Surrogate-model predictions

Crystal & Method & Remark & Result \\
\hline
C40 NbGe$_2$(10-10) on top of orthorhombic AlTaO$_4$(010) & ML-predicted r²SCAN+rVV10 & this method failed a lab check: work of separation & work of interfacial separation 1.5 J/m2 \\
Pm-3m Ti3InN(100) on Fd-3m ZnCr2O4(100) & ML-predicted r²SCAN+rVV10 & this method failed a lab check: work of separation & work of interfacial separation 4.2 J/m2 \\
hexagonal Re(10-10) on top of trigonal SrGeTeO$_6$(11-20) & ML-predicted r²SCAN+rVV10 & this method failed a lab check: work of separation & work of interfacial separation 3.1 J/m2 \\
tetragonal Ta$_5$Si$_3$(101) on top of rhombohedral B$_{13}$C$_2$(0001) & ML-predicted r²SCAN+rVV10 & - & work of interfacial separation 4.4 J/m2 \\
L12 VRh$_3$(100) on top of 413 MAX phase AlTi$_4$N$_3$(0001) & ML-predicted r²SCAN+rVV10 & - & work of interfacial separation 5.9 J/m2 \\
bcc W(110) on top of cubic TiW(100) [bcc (100)] & ML-predicted r²SCAN+rVV10 & - & work of interfacial separation 5 J/m2 \\
orthorhombic IrGe(011) on top of L12 VRh$_3$(100) & ML-predicted r²SCAN+rVV10 & - & work of interfacial separation 4.1 J/m2 \\
orthorhombic BaAg$_2$(011) on top of monoclinic MoO$_2$(100) & ML-predicted r²SCAN+rVV10 & - & work of interfacial separation 1.2 J/m2 \\
tetragonal TiH$_2$(101) on top of tetragonal MnAl(001) & ML-predicted r²SCAN+rVV10 & - & work of interfacial separation 2.9 J/m2 \\
interface between V(110) and MoB(112) & ML-predicted r²SCAN+rVV10 & this method has passed no lab check, and failed one on pairs that react & work of separation (WoS) 5.4 J/m2 \\
orthorhombic Pb$_3$O$_4$(110) on top of fluorite CaF$_2$(111) & ML-predicted r²SCAN+rVV10 & - & work of interfacial separation 0.3 J/m2 \\
R-3m LiPb(10-11) on I4/mmm In(101) & ML-predicted r²SCAN+rVV10 & - & work of interfacial separation 1 J/m2 \\
Im-3 IrAs3(100) on Pnnm OsP2(101) & ML-predicted r²SCAN+rVV10 & - & work of interfacial separation 2.2 J/m2 \\
cubic RbBr(100) on top of trigonal GeO$_2$(10-11) & ML-predicted r²SCAN+rVV10 & - & work of interfacial separation 0.3 J/m2 \\
orthorhombic InS(010) on top of monoclinic In$_6$S$_7$(100) & ML-predicted r²SCAN+rVV10 & - & work of interfacial separation 0.9 J/m2 \\
orthorhombic Pt$_2$Ge$_3$(100) on top of enargite-type Cu$_3$PSe$_4$(110) & ML-predicted r²SCAN+rVV10 & this method failed a lab check: work of separation & work of interfacial separation 1.1 J/m2 \\